| Compound | Space group | System | Functional | Remark | Result |
|---|---|---|---|---|---|
| monoclinic strontium metavanadate (SrV2O6) | C2/m | - | ML-r2SCAN | without LO-TO splitting | highest zone-center phonon frequency 968 cm⁻¹ |
| non-crystalline LaHfSiOxNy (La:Hf:Si = 87:8:5, O:N = 80:20) | - | - | ML-r2SCAN | a learned potential made the glass | static dielectric constant 26.7 |
| orthorhombic SBT (SrBi2Ta2O9) | Cmc2_1 | (130) face | an ML model of the study of adsorption in HSE06+D4 (starting from r2SCAN's structures) | - | adsorption energy of H by HSE06+D4 0.31 eV |
| interface between Hf2Ni and diamond(001) | - | - | ML-r2SCAN with HSE06 band edges | this method failed a lab check | electron barrier 4.04 eV |
| interface between TiSb and c-BN(110) | - | - | ML-r2SCAN with HSE06 band edges | this method failed a lab check | electron barrier 3.02 eV |
| tetragonal ordered Mg0.125Hg0.5Cd0.375 | I4/mmm | - | ML-r2SCAN | - | plasma frequency 7.88 eV |
| tetragonal TcSn2La12SrO24 | P4/mbm | - | ML-r2SCAN, without spin-orbit coupling, averaged at 300 K, over all directions | - | mean hole mass 17.9 mₑ |
| interface between NbC and InAlAs2(110) | - | - | ML-r2SCAN | - | interface energy 0.92 J/m² |
| orthorhombic Li2NaAsO4 | Pnma | - | ML-HSE06 | - | estimated band gap 6.08 eV |
| rhombohedral yttrium silver oxide (YAgO2) | R-3m | - | ML-r2SCAN | - | mean electron effective mass 0.64 electron masses |
| non-crystalline GaYOxNy (Ga:Y = 54:46, O:N = 70:30) | - | - | ML-HSE06 | a learned potential made the glass | estimated gap with tail states 3.51 eV |
| interface between PtGe2 and Cd2SeTe(001) | - | - | ML-r2SCAN | - | interface energy 0.73 J/m² |
| monoclinic CrTeBrCl4 | C2 | - | ML-r2SCAN+U+rVV10 | - | shear modulus 8.9 GPa |
| monoclinic La2Rh2Al intermetallic | C2/c | (10-1) face | ML-r2SCAN | - | work function 2.94 eV |
| triclinic RhAl24B7N32 | P1 | - | ML-HSE06 | - | estimated band gap 2.01 eV |
| tetragonal silver magnesium aluminum selenide (Ag3Mg7Al2Se12) | I-42m | - | ML-r2SCAN | - | formation energy -1.06 eV per atom |
| platinum (Pt) | - | Zr as a dilute alloying solute | ML-r2SCAN | - | heat of solution from its element -4.37 eV |
| non-crystalline Ga0.41Ge0.11S0.48 | - | - | ML-r2SCAN+D3 | a learned potential made the glass | estimated gap without tail states 2.06 eV |
| Re3Y in contact with a-SiO2 | - | - | ML-r2SCAN | a learned potential made the glass; this method failed a lab check | effective work function 3.35 eV |
| (02-21)-oriented rhombohedral MoZn4Be4SrN8 surface | R3m | - | ML-PBEsol | - | surface energy 1.22 J/m² |
| orthorhombic Tl3AsSe4 | Pnma | - | ML-r2SCAN+rVV10 | - | hole mass 0.85 m_e |
| tetragonal Zr9S2(110)/tetragonal PtS(101) | - | - | ML-r2SCAN+rVV10 | this method failed a lab check | work of separation 4.02 J/m² |
| interface between PtTe2 and Ge(110) | - | - | ML-r2SCAN with HSE06 band edges | this method failed a lab check | electron barrier 0.58 eV |
| cubic VRh intermetallic | Pm-3m | (110) face | ML-r2SCAN | - | work function 4.51 eV |
| cubic metallic rhodium (Rh) | Pm-3n | Pt as a dilute alloying solute | ML-r2SCAN | - | heat of solution from its element -0.17 eV |
| orthorhombic Cr3Zn3Te8O4 | Pnnn | Zn vacancy diffusion, ion charge: 2, path: the easiest | ML-r2SCAN on a learned potential's paths | - | migration barrier 0.85 eV |
| orthorhombic vanadium nickel germanide (V12NiGe3) | Pmmm | (011) face | ML-r2SCAN | - | work function 4.17 eV |
| La6Hf3Ge2Ru2O23 | C2/c | - | ML-HSE06 | - | formation energy -2.93 eV per atom |
| trigonal magnesium indium sulfide (Mg2In2S5) | P-3m1 | (10-11) face | ML-r2SCAN | - | ionization potential 5.94 eV |
| W2B(101) (CuAl2 type) covered by Na(110) | - | - | ML-r2SCAN+rVV10 | this method failed a lab check | work of separation 1.57 J/m² |
| amorphous Sn33Mg30Ta22As15 oxide | - | - | ML-r2SCAN+rVV10 | a learned potential made the glass | Young's modulus 109 GPa |
| non-crystalline Ti0.89Sr0.11O1.89 | - | - | ML-r2SCAN+rVV10 | a learned potential made the glass | formation energy -3.33 eV/atom |